Learned estimates of DFT results for materials that may not exist:

Cu2CdGeTe2S2 [C2], Al on Ge's site, in the growth that favours it most | ML-r²SCAN with HSE06 band edges (remark: further charges may be stable) | formation energy (E<sub>F</sub> = E<sub>g</sub>/2) 0.64 eV
LaAs<sub>2</sub> [P2<sub>1</sub>/c], germanium on the arsenic site, at the chemical potential limit most favorable to the defect | ML-r²SCAN+rVV10 with HSE06 band edges (remark: further charges may be stable) | formation energy (E<sub>F</sub> = E<sub>g</sub>/2) 0.84 eV
HfSnO4 [Cmmm], Hf on Sn's site, in the growth that favours it most | ML-r²SCAN with HSE06 band edges (remark: further charges may be stable) | formation energy (E<sub>F</sub> = E<sub>g</sub>/2) -0.13 eV
LiCd2GaS4 [I-42m], Cd on Ga's site, in the growth that favours it most | ML-r²SCAN with HSE06 band edges (remark: further charges may be stable) | formation energy (E<sub>F</sub> = E<sub>g</sub>/2) 0.61 eV
Al<sub>32</sub>BiAs<sub>31</sub> [P-43m], silicon on the aluminum site | an ML model of the study of a defect (r²SCAN, against HSE06's band edges) (remark: further charges may be stable) | defect formation energy for a midgap Fermi level, minimized over the allowed atomic chemical potentials 0.42 eV
GaGeTe [R-3m], fluorine on the tellurium site, at the chemical potential limit most favorable to the defect | ML-r²SCAN+rVV10 with HSE06 band edges (remark: further charges may be stable) | formation energy (E<sub>F</sub> = E<sub>g</sub>/2) 1.50 eV
YPO4 [I41/amd], N on O's site, in the growth that favours it most | ML-r²SCAN with HSE06 band edges (remark: further charges may be stable) | formation energy (E<sub>F</sub> = E<sub>g</sub>/2) 1.20 eV
BaMgF<sub>4</sub> [Cmc2<sub>1</sub>], aluminum on the magnesium site, at the chemical potential limit most favorable to the defect | ML-r²SCAN with HSE06 band edges (remark: further charges may be stable) | formation energy (E<sub>F</sub> = E<sub>g</sub>/2) -1.99 eV
Cu<sub>2</sub>CdGeSe<sub>4</sub> [I-42m], chromium on the copper site, at the chemical potential limit most favorable to the defect | ML-r²SCAN with HSE06 band edges (remark: further charges may be stable) | formation energy (E<sub>F</sub> = E<sub>g</sub>/2) 1.31 eV
LaV<sub>3</sub>Cr<sub>2</sub>GeO<sub>11</sub> [Cc], native chromium interstitial | an ML model of the study of a defect (r²SCAN, against HSE06's band edges) (remark: further charges may be stable) | defect formation energy for a midgap Fermi level, minimized over the allowed atomic chemical potentials 3.37 eV
C<sub>6</sub>H<sub>12</sub>O [Pc], beryllium on the carbon site | an ML model of the study of a defect (r²SCAN+rVV10, against HSE06's band edges) (remark: further charges may be stable) | defect formation energy for a midgap Fermi level, minimized over the allowed atomic chemical potentials 2.94 eV
rhombohedral SbSiTe₃ [R3̄, rhombohedral], Sn_{Te}, at the defect's most favorable μ limit | ML-r²SCAN+rVV10 with HSE06 band edges (remark: further charges may be stable) | formation energy (E<sub>F</sub> = E<sub>g</sub>/2) 1.06 eV